# Approximate values from a learned model for real and hypothetical materials (not simulated directly)

ML-r²SCAN+U shifted to the HSE06 gap run on Mg4Mn2CuPd3O14 in Pmmm, No. 47 finished: direct absorption onset at α = 1 μm⁻¹ = 2.20 eV
ML-r²SCAN shifted to the HSE06 gap run on Na3Sr2NbO6 in P-1, No. 2 finished: direct absorption onset at α = 1 μm⁻¹ = 5.25 eV
ML-r²SCAN+rVV10 shifted to the HSE06 gap run on C14H15Cl2CdN3 in P-1, No. 2 finished: direct absorption onset at α = 1 μm⁻¹ = 3.84 eV
ML-r²SCAN+rVV10 shifted to the HSE06 gap run on C2H6Br2SSe in P21/c finished: direct absorption onset at α = 1 μm⁻¹ = 3.30 eV
ML-r²SCAN+U shifted to the HSE06 gap run on MgZn2MnO4 in I-42m, No. 121 finished: direct absorption onset at α = 1 μm⁻¹ = 2.37 eV
ML-r²SCAN shifted to the HSE06 gap run on Ba2TaF9 in P-62m, No. 189 finished: direct absorption onset at α = 1 μm⁻¹ = 7.90 eV
ML-r²SCAN shifted to the HSE06 gap run on K2Pb(TeO3)2 in P2_1, No. 4 finished: direct absorption onset at α = 1 μm⁻¹ = 4.20 eV
ML-r²SCAN+rVV10 shifted to the HSE06 gap run on B16H16S2 in P2_1/c, No. 14 finished: direct absorption onset at α = 1 μm⁻¹ = 5.16 eV
ML-r²SCAN shifted to the HSE06 gap run on LuCrO4Br in C2/m, No. 12 finished: direct absorption onset at α = 1 μm⁻¹ = 2.39 eV
ML-r²SCAN+U shifted to the HSE06 gap run on CeTiCr2Ag3O8 in C2, No. 5 finished: direct absorption onset at α = 1 μm⁻¹ = 2.41 eV
ML-r²SCAN+U shifted to the HSE06 gap run on CaMgCd2F8 in C2/c, No. 15 finished: direct absorption onset at α = 1 μm⁻¹ = 6.94 eV
ML-r²SCAN shifted to the HSE06 gap run on Y2Sn24O51 in Pmm2 finished: direct absorption onset at α = 1 μm⁻¹ = 3.77 eV
ML-r²SCAN+U shifted to the HSE06 gap run on NiCoMnF6 in P-31c finished: direct absorption onset at α = 1 μm⁻¹ = 5.05 eV
ML-r²SCAN+U+rVV10 shifted to the HSE06 gap run on C12H18Ni3N4O18 in P-1, No. 2 finished: direct absorption onset at α = 1 μm⁻¹ = 4.10 eV
ML-r²SCAN+rVV10 shifted to the HSE06 gap run on W2TcTe2Se4 in P3m1, No. 156 finished: direct absorption onset at α = 1 μm⁻¹ = 1.30 eV
ML-r²SCAN+rVV10 shifted to the HSE06 gap run on Ge12H21NO2 in P-1, No. 2 finished: direct absorption onset at α = 1 μm⁻¹ = 3.04 eV